Surrogate-model predictions for known or invented materials (not first-principles results)

amorphous Se90La10 oxynitride with 27% N was studied in ML-r²SCAN (remark: a learned potential made the glass), where its E_form equals -1.34 eV/atom.

non-crystalline silicon-arsenic-tellurium-selenium (14 at.% Si, 22 at.% As, 57 at.% Te and 7 at.% Se) was studied in ML-r2SCAN+D3 (remark: a learned potential made the glass), where its E_form equals 0.04 eV/atom.

Within ML-r2SCAN+D3, non-crystalline gallium-silicon-tellurium-selenium (7 at.% Ga, 8 at.% Si, 15 at.% Te and 70 at.% Se) (remark: a learned potential made the glass) is found to have an E_form of -0.13 eV/atom.

amorphous Si68Al32 oxynitride with 5% N was studied in ML-r²SCAN (remark: a learned potential made the glass), where its E_form equals -2.84 eV/atom.

Within ML-r2SCAN+D3, non-crystalline gallium-germanium-silicon-tellurium-selenium (21 at.% Ga, 41 at.% Ge, 8 at.% Si, 15 at.% Te and 15 at.% Se) (remark: a learned potential made the glass) is found to have an E_form of -0.14 eV/atom.

Within ML-r2SCAN+D3, amorphous Ge19Sb18Si10Se53 (remark: a learned potential made the glass) is found to have an E_form of -0.18 eV/atom.

non-crystalline germanium-antimony-selenium (11 at.% Ge, 26 at.% Sb and 63 at.% Se) was studied in ML-r2SCAN+D3 (remark: a learned potential made the glass), where its E_form equals -0.19 eV/atom.

Within ML-r²SCAN, amorphous Si73Mg21Ti6 oxynitride with 13% N (remark: a learned potential made the glass) is found to have an E_form of -2.65 eV/atom.

non-crystalline silicon-antimony-tellurium-sulfur (9 at.% Si, 19 at.% Sb, 50 at.% Te and 22 at.% S) was studied in ML-r2SCAN+D3 (remark: a learned potential made the glass), where its E_form equals -0.13 eV/atom.

amorphous Si68Y18Ti14 oxynitride with 23% N was studied in ML-r²SCAN (remark: a learned potential made the glass), where its E_form equals -2.62 eV/atom.

amorphous Si52Ge15Se23S10 was studied in ML-r2SCAN+D3 (remark: a learned potential made the glass), where its E_form equals -0.22 eV/atom.

non-crystalline Mg18.4Si17.6Sc5.9O49.4N8.7 was studied in ML-r²SCAN (remark: a learned potential made the glass), where its E_form equals -2.73 eV/atom.

non-crystalline arsenic-antimony-selenium (5 at.% As, 14 at.% Sb and 81 at.% Se) was studied in ML-r2SCAN+D3 (remark: a learned potential made the glass), where its E_form equals 0.01 eV/atom.

Within ML-r2SCAN+D3, non-crystalline gallium-germanium-arsenic-selenium (8 at.% Ga, 5 at.% Ge, 61 at.% As and 26 at.% Se) (remark: a learned potential made the glass) is found to have an E_form of -0.05 eV/atom.

amorphous Ti55Si32Sr13 oxynitride with 37% N was studied in ML-r²SCAN (remark: a learned potential made the glass), where its E_form equals -2.31 eV/atom.

Within ML-r2SCAN+D3, non-crystalline silicon-arsenic (14 at.% Si and 86 at.% As) (remark: a learned potential made the glass) is found to have an E_form of -0.05 eV/atom.

Within ML-r²SCAN, non-crystalline Ti23.4Sc5.4Si3.1Ta2O66.1 (remark: a learned potential made the glass) is found to have an E_form of -2.91 eV/atom.

non-crystalline Si22.7Ti10.7O66.7 was studied in ML-r²SCAN (remark: a learned potential made the glass), where its E_form equals -2.94 eV/atom.

Within ML-r²SCAN, non-crystalline Si32.7Sc4.5O44.6N18.2 (remark: a learned potential made the glass) is found to have an E_form of -2.37 eV/atom.

non-crystalline germanium-tellurium-selenium (40 at.% Ge, 29 at.% Te and 31 at.% Se) was studied in ML-r2SCAN+D3 (remark: a learned potential made the glass), where its E_form equals -0.05 eV/atom.

non-crystalline Ti13.6Ta10.7Ge7.3O68.5 was studied in ML-r²SCAN (remark: a learned potential made the glass), where its E_form equals -2.68 eV/atom.

non-crystalline Ta15.4Si11Y3.8Ti1.3O68.6 was studied in ML-r²SCAN (remark: a learned potential made the glass), where its E_form equals -3.04 eV/atom.

non-crystalline Si16.5La10.6Y9.5O63.3 was studied in ML-r²SCAN (remark: a learned potential made the glass), where its E_form equals -3.42 eV/atom.

non-crystalline lanthanum-arsenic-sulfur (3 at.% La, 24 at.% As and 73 at.% S) was studied in ML-r2SCAN+D3 (remark: a learned potential made the glass), where its E_form equals -0.06 eV/atom.